Estimates, from a fitted model

# ML-estimated room-temperature resistivity [μΩ·cm]; ML-estimated shear modulus [GPa]; ML-estimated highest optical mode frequency [cm⁻¹]; ML-estimated enthalpy of formation [eV/atom]
NdPt3In0.05Si0.95 = 76 61 340 -1.04
NdCr4P12 = 230 90 490 -0.53
TmAlCo = 76 44 330 -0.47
ZnGe [Pnma] = 27.4 37 230 0.00
Lu3N = 82 49 360 -0.98
Hf1.3Zr0.7SnC = 31.5 90 550 -0.86
CaCo12Ge6 = 122 75 340 -0.27
Y2Rh12P7 = 113 77 430 -0.96
In0.99Ce3As0.01N0.025O0.934 = 64 37 320 -1.47
Y3Ga2C = 106 56 430 -0.68
Dy0.25Y0.75 = 87 24 140 -0.07
Zr2SiS [P63/mmc] = 48.5 79 400 -1.38
Tb3Al2Mn3Si [P-62m] = 234 50 350 -0.50
Ba4Ge6Ir7 = 101 39 280 -0.64
Pt4Se = 86 46 220 -0.01
HfB2Rh3 = 46.7 130 600 -0.74
Y4Ir2O = 140 40 380 -1.41
BaYbGe3 = 83 28 230 -0.70
CaCr2As2 = 51 30 280 -0.60
NdAgGe = 129 48 200 -0.69
SiRh2 = 76 90 380 -0.72
Er(PtGe)2 = 58 28 250 -0.88
Lu3Mn19Fe2Sn19 = 160 48 270 -0.18
GdRu2B2C [I4/mmm] = 65 90 980 -0.50
ZrHfInO = 65 61 440 -1.64
Pd5As4 [I4/m] = 86 31 240 -0.40
Pd3Te4 = 42.7 24 190 -0.37
C3.57As0.43 [R-3m] = 34.3 59 1600 0.23
CoZn = 19.5 61 250 -0.11
Mn2.7Fe0.3Si = 193 90 370 -0.29
ZnCo3Li = 32.8 50 400 -0.07
Ba3.88Yb0.12Bi3 = 414 15 130 -1.06